Output of a DFT surrogate for possibly hypothetical materials (not simulated directly)

ML-DFT-r2SCAN gives Cu2MgSiSe4 (space group Pmn21) a rigidity modulus of 25 GPa. ML-DFT-HSE06 gives monoclinic C6H10O5 (space group C2) an electronic contribution to the dielectric constant of 2.4. ML-r²SCAN+rVV10 gives tetragonal Al2GeTe (110) (space group I-42d) a surface energy per unit area of 0.8 J/m². ML-r²SCAN and r²SCAN+rVV10 gives monoclinic CsCl4 (space group P21/c) a total (electronic + ionic) dielectric constant of 7. ML-DFT-HSE06 gives orthorhombic NbAsO4 (space group Ibca) an electronic contribution to the dielectric constant of 4.6. ML-DFT-r2SCAN predicts that monoclinic SbAuAs4 (space group P2/m) has a plasma energy ħω_p (r2SCAN) of 3.4 eV. ML-DFT-r2SCAN gives crystalline Sc3Ca on amorphous Al2O3 (remark: a learned potential made the glass; this method failed a lab check) an EWF of 3.2 eV. ML-r²SCAN+rVV10 predicts that two-layer Nb2MoS6 (remark: this method failed a lab check) has an energy per unit area required to separate the layers of 0.37 J/m². ML-DFT-r2SCAN predicts that trigonal Sc4Co3Ir (space group P-3m1) has a ħω_p of 3.2 eV. ML-DFT-r2SCAN predicts that tetragonal SrIrZn3 (100) (space group P4/nmm) has a work function of 3.4 eV. ML-DFT-r2SCAN predicts that SrNi2Ga2 (space group I4/mmm) has a bulk modulus B0 of 72 GPa. ML-r²SCAN with HSE06 band edges predicts that InAlP2(001) with an YGa6 overlayer (remark: this method failed a lab check) has a Schottky barrier Φn of 0.9 eV.